At the ML-r2SCAN + SOC level, AgAs₃O₈ (space group C2/m) shows a valence spin splitting coefficient α of 0.0000 eV Å. According to ML-r2SCAN+rVV10, BaLa₅Se₆ (space group C2/m) has a permittivity at 633 nm (ε1) of 0.0. According to ML-r2SCAN+rVV10, Ag₃Bi₂PdTe₆ (space group C2/m) has a volume of 26.6 Å³ per atom. At the ML-DFT (r2SCAN) level, AcSi (space group Pnma) shows a vibrational free energy (1000 K) of -446 meV/atom. According to ML-PBEsol+U, AgF4 (space group Fdd2) has a largest longitudinal d of 6.5 pC/N. At the ML-r2SCAN+rVV10 level, Ca₆La₉Y₃Sc₂As₁₆ (space group C2/m) shows an interband ε2 (1.25 eV) of 3.23. At the ML-r2SCAN+rVV10 level, a-HfZnOx (Hf:Zn = 60:40) (remark: a learned potential made the glass) shows a mean bond length of 2.073 Å. According to ML-DFT (r2SCAN), Y₂Ir₂Zn (space group Immm) has a hydrostatic bulk modulus of 129 GPa. At the ML-DFT (r2SCAN) level, Y7InNi14Au7 (space group P-4m2) shows a mean sound speed of 2.40 km/s. At the ML-DFT (r2SCAN) level, CaIrPbSi (space group C2/m) shows a states at the Fermi level of 0.326 per eV per atom. According to ML-DFT (r2SCAN), CaPt₂Al₂ (space group P4/nmm) has a universal anisotropy index of 0.63. According to ML-r2SCAN with HSE06 band edges, N on O's site in Mg2GeO4 (space group Pnma) (remark: further charges may be stable) has a transition level below conduction band (0/-1) of 2.86 eV. At the ML-DFT (r2SCAN) level, CaNi₂In (space group Pmma) shows a unscreened plasma energy of free electrons of 4.22 eV. At the ML-r2SCAN+U and HSE06 level, Sr₂CoUO₆ (space group Fm3̄m) shows a highest polar longitudinal frequency of 745 cm-1. At the ML-DFT (r2SCAN) level, Sr₂CrBiO₆ (space group P2₁/c) shows a lead of parallel spins over the best other order of -11 meV per magnetic atom. At the ML-r2SCAN shifted to the HSE06 gap level, Ba₂YNpO₆ (space group Fm3̄m) shows an onset of direct absorption at 1 per μm of 3.77 eV. At the ML-DFT (r2SCAN) level, Zr3CoB4 (space group Pmmm) shows a transverse sound speed of 4.88 km/s. At the ML-DFT (r2SCAN) level, Nb₂O₂F₃ (space group C2/c) shows a cohesive energy with spin-orbit coupling of 6.01 eV/atom. According to ML-DFT (r2SCAN), ScYAg₄ (space group Cmmm) has an elastic constant (C12) of 79 GPa. At the ML-DFT (r2SCAN) level, BaScFeS4 (space group P21/m) shows a predicted least direct gap slope with log volume of 1.11 eV. According to ML-DFT (r2SCAN), Na₁₂Ce₃Pd₂Pb (space group R3̄m) has an elastic constant (C44) of 6.1 GPa. According to ML-r2SCAN and HSE06, GdRuO4 (space group P21/c) has a strongest infrared line's intensity of 1588 km/mol. At the ML-r2SCAN+rVV10 level, Ba2NiAl (space group R3m) shows a lowest plasma frequency of 1.88 eV. According to ML-DFT (r2SCAN), CrCS (space group Fdd2) has a r2SCAN gap without the coupling of 0.48 eV.